Estimates for ideal, clean interfaces

{"formula": "lead sulfide (100) (Fm-3m) covered by rhodium silicide (100) (P2₁3)", "xc": "estimated r2SCAN+rVV10", "remark": "this method failed a lab check: work of separation", "interfacial work of separation [J/m^2]": 1.07}
{"formula": "Ba₃P₂O₈(0001) (R-3m) covered by rhodium trifluoride (0001) (R-3c)", "xc": "estimated r2SCAN+rVV10", "interfacial work of separation [J/m^2]": 1.54}
{"formula": "palladium silicide (11-21) (P-62m) covered by PtCoO₂(0001) (R-3m)", "xc": "estimated r2SCAN+rVV10", "interfacial work of separation [J/m^2]": 5.02}
{"formula": "Hf₃Si₂(100) (P4/mbm) covered by tantalum tetratelluride (110) (P4/mcc)", "xc": "estimated r2SCAN+rVV10", "interfacial work of separation [J/m^2]": 2.11}
{"formula": "Fm-3m InTe(100) on Pm-3m VTc(111)", "xc": "estimated r2SCAN+rVV10", "interfacial work of separation [J/m^2]": 2.48}
{"formula": "Ba₂ZnN₂(001) (I4/mmm) covered by LaPd₃(111) (Pm-3m)", "xc": "estimated r2SCAN+rVV10", "remark": "this method failed a lab check: work of separation", "interfacial work of separation [J/m^2]": 1.14}
{"formula": "magnesium tungstate (010) (P2/c) covered by trimolybdenum silicide (110) (Pm-3n)", "xc": "estimated r2SCAN+rVV10", "remark": "this method failed a lab check: work of separation", "interfacial work of separation [J/m^2]": 1.43}
{"formula": "boron nitride (111)B (F-43m) covered by LiGa(111) (Fd-3m)", "xc": "estimated r2SCAN+rVV10", "remark": "this method failed a lab check: work of separation", "interfacial work of separation [J/m^2]": 2.13}
{"formula": "NaRhO₂(10-14) (R-3m) covered by copper(100) (Fm-3m)", "xc": "estimated r2SCAN+rVV10", "remark": "this method failed a lab check: work of separation", "interfacial work of separation [J/m^2]": 1.7}
{"formula": "Ta₂AlC(0001) (P6₃/mmc) covered by Pt₃Te₄(0001) (R-3m)", "xc": "estimated r2SCAN+rVV10", "interfacial work of separation [J/m^2]": 2.32}
{"formula": "niobium-tin(111) (Pm-3n) covered by PdCoO₂(01-15) (R-3m)", "xc": "estimated r2SCAN+rVV10", "interfacial work of separation [J/m^2]": 4.17}
{"formula": "scandium fluoride (110) (Pm-3m) covered by ruthenium aluminide (110) (Pm-3m)", "xc": "estimated r2SCAN+rVV10", "remark": "this method failed a lab check: work of separation", "interfacial work of separation [J/m^2]": 0.57}
{"formula": "titanium dioxide (110) (P4₂/mnm) covered by Zr₃AlN(001) (Cmcm)", "xc": "estimated r2SCAN+rVV10", "remark": "this method failed a lab check: work of separation", "interfacial work of separation [J/m^2]": 2.52}
{"formula": "strontium yttrium oxide (100) (Pnma) covered by RbTmO₂(0001) (R-3m)", "xc": "estimated r2SCAN+rVV10", "interfacial work of separation [J/m^2]": 1}
{"formula": "platinum(001)/W-terminated ditungsten boride (001) stack", "xc": "estimated r2SCAN+rVV10", "remark": "this method has passed no lab check, and failed one on pairs that react", "interfacial work of separation [J/m^2]": 6.7}
{"formula": "Zr₃Al₃C₅(0001) (P6₃/mmc) covered by V₃B₂(201) (P4/mbm)", "xc": "estimated r2SCAN+rVV10", "interfacial work of separation [J/m^2]": 3.04}
{"formula": "SrZn₂P₂(0001) (P-3m1) covered by hafnium germanate (001) (I4₁/a)", "xc": "estimated r2SCAN+rVV10", "interfacial work of separation [J/m^2]": 0.91}
{"formula": "silicon nitride (0001) (P6₃/m) covered by barium fluoride (111) (Fm-3m)", "xc": "estimated r2SCAN+rVV10", "interfacial work of separation [J/m^2]": 2.43}
{"formula": "TaNi₃(001) (Pmmn) covered by terbium monotelluride (100) (Fm-3m)", "xc": "estimated r2SCAN+rVV10", "interfacial work of separation [J/m^2]": 2.19}
{"formula": "lead zirconate (001) (Pbam) covered by lithium chloride (100) (Fm-3m)", "xc": "estimated r2SCAN+rVV10", "interfacial work of separation [J/m^2]": 0.79}
{"formula": "Pnma IrGe(101) on I4/m Ba2CaWO6(112)", "xc": "estimated r2SCAN+rVV10", "remark": "this method failed a lab check: work of separation", "interfacial work of separation [J/m^2]": 1.33}
{"formula": "indium phosphide (110) (F-43m) covered by LuRh₂(110) (Fd-3m)", "xc": "estimated r2SCAN+rVV10", "remark": "this method failed a lab check: work of separation", "interfacial work of separation [J/m^2]": 2.89}
{"formula": "Ta₃B₂(100) (P4/mbm) covered by HgIn(10-14) (R-3m)", "xc": "estimated r2SCAN+rVV10", "interfacial work of separation [J/m^2]": 2.37}
{"formula": "terbium arsenide (100) (Fm-3m) covered by hafnium digermanide (010) (Cmcm)", "xc": "estimated r2SCAN+rVV10", "interfacial work of separation [J/m^2]": 1.54}